Machine-learning estimates, not calculations

crystal  symmetry  case  method  migration barrier [eV]
θ-Al2O3  -  scandium diffusing interstitially, q = +3  ML-estimated hybrid DFT (HSE06)  1.1
rhombohedral AlLaO3  -  zirconium diffusing interstitially, q = +4  ML-predicted DFT (r2SCAN)  2.82
CaF2  Fm-3m  Zr migration by the interstitial mechanism, fluorite-type, charge +4  surrogate DFT (r2SCAN)  3.13
3C-SiC  -  fluorine diffusing interstitially, q = +1  estimated DFT (r2SCAN)  2.4
cuprite Cu2O  -  silicon diffusing interstitially, q = +2  ML-predicted hybrid DFT (HSE06)  0.86